Neural-network predictions for materials that may not exist (not calculations).

ML-r²SCAN+rVV10 run on zinc-blende ZnTe(110)/tetragonal MnGa(001) interface, coincidence cell 2 (remark: this method failed a lab check) finished: interfacial work of separation = 1.7 J/m2
ML-r²SCAN+rVV10 run on R-3c GaBO3(10-14) on P63/mmc SrIn2P2(10-10), fit 4 (remark: this method failed a lab check) finished: interfacial work of separation = 0.6 J/m2
ML-r²SCAN+rVV10 run on orthorhombic KAuO2(011)/cubic YMg(111) interface, coincidence cell 2 (remark: this method failed a lab check) finished: interfacial work of separation = 4.2 J/m2
ML-r²SCAN+rVV10 run on Fm-3m YP(100) on Pnma Sb2S3(101) (remark: this method failed a lab check) finished: interfacial work of separation = 0.5 J/m2
ML-r²SCAN+rVV10 run on Fm-3m Pt(100) on P21 Te2O5(100) (remark: this method failed a lab check) finished: interfacial work of separation = 1.6 J/m2
ML-r²SCAN+rVV10 run on cubic GaN(110)/hexagonal Hf2S(10-10) interface (remark: this method failed a lab check) finished: interfacial work of separation = 2.4 J/m2
ML-r²SCAN+rVV10 run on orthorhombic Ca2Si(011)/tetragonal CuGaS2(110) interface (remark: this method failed a lab check) finished: interfacial work of separation = 1.6 J/m2
ML-r²SCAN+rVV10 run on zinc-blende ZnTe(110)/pyrite-type PdSb2(111) interface (remark: this method failed a lab check) finished: interfacial work of separation = 1.0 J/m2
ML-r²SCAN+rVV10 run on I4/mmm TiGa3(101) on P-62m TaN(10-10) (remark: this method failed a lab check) finished: interfacial work of separation = 3.6 J/m2
ML-r²SCAN+rVV10 run on rhombohedral Sb(0001)/CdTiO3(110) (Pm-3m) interface (remark: this method failed a lab check) finished: interfacial work of separation = 0.4 J/m2
ML-r²SCAN+rVV10 run on monoclinic CaGa4O7(110)/hexagonal CdS(10-10) interface (remark: this method failed a lab check) finished: interfacial work of separation = 1.0 J/m2
ML-r²SCAN+rVV10 run on hexagonal Ta2GaC(0001)/monoclinic HgCdO2(100) interface (remark: this method failed a lab check) finished: interfacial work of separation = 4.6 J/m2
ML-r²SCAN+rVV10 run on orthorhombic YAlO3(100)/tetragonal Pb2ZrTiO6(110) [perovskite (100)] interface (remark: this method failed a lab check) finished: interfacial work of separation = 2.1 J/m2
ML-r²SCAN+rVV10 run on ferroelectric orthorhombic ZrO2(100)/rhombohedral MgCO3(10-14) interface (remark: this method failed a lab check) finished: interfacial work of separation = 1.1 J/m2
ML-r²SCAN+rVV10 run on sillenite Bi12GeO20(110)/stannite Ag2ZnSnS4(001) interface (remark: this method failed a lab check) finished: interfacial work of separation = 0.6 J/m2
ML-r²SCAN+rVV10 run on cubic V3Sb(110)/tetragonal PdS(001) interface (remark: this method failed a lab check) finished: interfacial work of separation = 4.6 J/m2